# Approximate values from a learned model for real and hypothetical materials (not simulated directly)

tetragonal Cl1 Fe1 O4 W1 (space group P4/nmm), (113) surface / ML-r2SCAN+rVV10 / IP 7.78 eV
rhombohedral Al13 Ni3 (space group R3c), (02-21) surface / ML-RPBE / ΔE_O (RPBE) -1.87 eV
monoclinic Ge4 V3 (space group C2/m), (310) surface / ML-r²SCAN / nitrogen adsorption energy calculated with the r²SCAN functional -0.93 eV
Zr3Ta2Hg2H2 (space group P-3m1), (10-12) surface / ML-r²SCAN / electron work function 3.91 eV
amorphous La59Hf29Nb12 oxide / ML-r²SCAN (remark: a learned potential made the glass) / static relative permittivity εr 23.5
orthorhombic I2 O1 Tc1 (space group Immm), (011) surface / ML-r²SCAN / electron work function 5.30 eV
monoclinic O8 Sn3 Sr2 (space group C2/m), O-site C (CO) / ML-r2SCAN with HSE06 band edges (remark: further charges may be stable) / E(-/0) - E_VBM 3.09 eV
trigonal Ag1 F30 In4 Na2 Rh5 (space group P-3), (10-11) surface / ML-r²SCAN / IP 6.43 eV
monoclinic Ca12 La3 Nb3 O4 S19 (space group P2_1/m), (100) surface, from the bulk band edges / ML-r²SCAN / IP 3.84 eV
rhombohedral H18 K3 N9 Y2 (space group R-3c) / ML-r²SCAN / valence-band hole effective mass 5.4 m0
trigonal Bi1 Nd2 Pb1 Pd2 Y2 (space group P-3m1) / ML-r²SCAN (remark: 4f levels left out) / estimated bandgap energy 0.00 eV
YAg3Se3 (space group P-31m) / ML-r2SCAN+rVV10 / bulk modulus K 59 GPa
triclinic Co4 K10 O9 (space group P1) / ML-PBE0 / low-frequency dielectric constant 9.4
Li3AlF6 (space group C2/m), (20-1) surface / ML-r²SCAN / IP 8.96 eV
monoclinic Co2 F7 La1 (space group P2_1), absolute temperature 300 K / ML-r2SCAN+U / kL (no isotope scattering) 1.56 W/m·K
tetragonal Au1 Hf2 Ta1 (space group P4/mmm) / ML-r²SCAN / shear modulus μ 47.9 GPa
β-In0.25Ga1.75O3/β-Al1.25In0.5Ga0.25O3 heterojunction (substrate: β-Al0.75Ga1.25O3(001)) / an ML model of a dielectric-dependent hybrid + SOC (remark: this method failed a lab check) / valence band offset of the first layer with respect to the second layer 0.09 eV
hafnium dihydride–6H-SiC(000-1) interface / ML-r2SCAN with HSE06 band edges (remark: this method failed a lab check) / electron Schottky barrier 1.45 eV
gallium(II) sulfide (0001) on top of silicon(110), lattice match 4 / ML-r2SCAN+rVV10 with HSE06 band edges / valence band offset of the film with respect to the substrate -0.77 eV
orthorhombic Ge8 Li1 Mn9 Te18 (space group Cmmm) / ML-r²SCAN / E_f -0.31 eV atom⁻¹
Pm-3n Nb3Sn(110) on Pn-3m SiC2N4(111) / ML-r2SCAN+rVV10 with HSE06 band edges (remark: this method failed a lab check) / electron Schottky barrier 2.46 eV
monoclinic Bi2 O6 Sn1 Te1 (space group C2) / ML-r2SCAN+U / E_f -1.35 eV atom⁻¹
NiTiSn2 (space group P-3m1), (10-12) surface / an ML model of the study of adsorption in HSE06 (starting from r2SCAN's structures) / HSE06-calculated sulfur adsorption energy ΔE_S -2.06 eV
AuSn–diamond(111) interface / ML-r2SCAN with HSE06 band edges (remark: this method failed a lab check) / electron Schottky barrier 4.13 eV
rhombohedral O1 Pt4 Se2 (space group R-3m), (0001) surface / ML-r2SCAN+D4 / electron work function 5.62 eV
Al0.9375Ga0.0625Sb/In0.0625Al0.9375As0.5625Sb0.4375 heterojunction (substrate: InAs(001)) / ML-HSE06 + SOC (remark: this method failed a lab check) / conduction band offset of the second layer with respect to the first layer -0.30 eV
purple plague (111)/ML tin monosulfide / ML-r2SCAN+rVV10 with HSE06 band edges (remark: this method failed a lab check) / electron Schottky barrier 0.85 eV
Fe70W30 glass (2.563 g/cc) / ML-r2SCAN+rVV10 (remark: a learned potential made the glass) / E-modulus 230 GPa
orthorhombic F14 Fe1 Ga1 Sr4 (space group C222) / ML-r²SCAN / estimated bandgap energy 2.74 eV
nickel arsenide (10-10) grown on diplatinum silicide (100) / ML-r2SCAN+rVV10 (remark: this method failed a lab check) / work of separation per unit area 2.01 J/m^2
orthorhombic Al8 Mg3 Zn3 (space group Immm), (100) surface / ML-r²SCAN / γ_surf 0.84 J/m^2
tetragonal Ge1 Rh2 Ta1 (space group I4/mmm) / ML-r²SCAN / bulk modulus K 240 GPa